Compound & Space group & Theory & Predicted band gap E$_g$ [eV] \\
\hline
GaAgBaTe$_3$ & P2$_1$/m & ML-DFT (r2SCAN) & 0.33 \\